Estimates for ideal, clean interfaces

Compound  Theory  Remark  Ideal work of separation [J/m2]
film of Cu₂CdSnTe₄ (001) on Ba₂BiSbO₆ (011̄2)  ML-estimated r²SCAN+rVV10  -  0.78
Pmmn Cu3Al(001) on R-3m Sb2Te3(0001)  ML-estimated r²SCAN+rVV10  this method failed a lab check: work of separation  0.88
R-3m Ti8C5(01-15) on F-43m InP(110)  ML-estimated r²SCAN+rVV10  this method failed a lab check: work of separation  2.23
Pm-3m Pd3Sn(110) on Fm-3m Al(111)  ML-estimated r²SCAN+rVV10  -  3.58
film of zinc (101̄0) on gallium fluoride (011̄2)  ML-estimated r²SCAN+rVV10  this method failed a lab check: work of separation  0.57
Fd-3m YRh2(110) on P21/m HfSe3(001)  ML-estimated r²SCAN+rVV10  this method failed a lab check: work of separation  2.06
film of erbium (101̄0) on V₆Si₅ (011)  ML-estimated r²SCAN+rVV10  -  3.19
film of HoHg (100) on silicon (110)  ML-estimated r²SCAN+rVV10  this method failed a lab check: work of separation  3.21
film of NdZn (100) on Cu₂ZnGeTe₄ (001)  ML-estimated r²SCAN+rVV10  this method failed a lab check: work of separation  2.56
film of trinickel silicide (100) on perovskite calcium stannate (010)  ML-estimated r²SCAN+rVV10  this method failed a lab check: work of separation  2.47
film of samarium oxysulfide (011̄1) on lithium nitride (101̄0)  ML-estimated r²SCAN+rVV10  -  0.91
film of lanthanum yttrium oxide (100) on thorium tetrachloride (101)  ML-estimated r²SCAN+rVV10  -  1.25
film of magnesium (0001) on YZn (110)  ML-estimated r²SCAN+rVV10  -  1.68
film of tellurium dioxide (100) on CaMgC₂O₆ (101̄4)  ML-estimated r²SCAN+rVV10  -  0.51
Fm-3m NiSi2(111) on Pm-3m ThTe(110)  ML-estimated r²SCAN+rVV10  -  1.97
film of hafnium digermanide (010) on Co₂AlSi₂ (011̄1)  ML-estimated r²SCAN+rVV10  -  3.1
film of Ba₂Nb₅O₉ (001) on molybdenum (110)  ML-estimated r²SCAN+rVV10  -  2.06
Fm-3m VN(100) on Pna21 BiInO3(100)  ML-estimated r²SCAN+rVV10  this method failed a lab check: work of separation  1.29
film of zirconium disilicide (010) on potassium iodide (100)  ML-estimated r²SCAN+rVV10  this method failed a lab check: work of separation  0.54
film of Bi₄Se₃ (0001) on gold (100)  ML-estimated r²SCAN+rVV10  -  1.1
F-43m ScNiBi(110) on Pm-3m CsAu(110)  ML-estimated r²SCAN+rVV10  -  1.18
film of nickel germanide (101) on yttrium diboride (112̄0)  ML-estimated r²SCAN+rVV10  -  2.9
film of gadolinium vanadate (100) on copper gallium sulfide (101)  ML-estimated r²SCAN+rVV10  -  0.47
film of PdCoO₂ (011̄5) on lanthanum fluoride selenide (0001)  ML-estimated r²SCAN+rVV10  this method failed a lab check: work of separation  1.75
film of zirconium monotelluride (101̄1) on neodymium nitride (100)  ML-estimated r²SCAN+rVV10  this method failed a lab check: work of separation  1.64
film of niobium diboride (0001) on LaRh (111)  ML-estimated r²SCAN+rVV10  -  3.42
film of zirconium monogermanide (001) on sodium (110)  ML-estimated r²SCAN+rVV10  -  1.02
film of tungsten diphosphide (010) on niobium disilicide (101̄1)  ML-estimated r²SCAN+rVV10  -  2.16
film of hafnium (0001) on VIr₃ (111)  ML-estimated r²SCAN+rVV10  -  5.65
film of ruthenium (101̄0) on VNi₃ (001)  ML-estimated r²SCAN+rVV10  -  5.76
film of ZrW₂ (111) on hexagonal boron nitride (0001)  ML-estimated r²SCAN+rVV10  this method failed a lab check: work of separation  0.78
film of titanium(III) oxide (112̄0) on scandium monosilicide (010)  ML-estimated r²SCAN+rVV10  -  1.52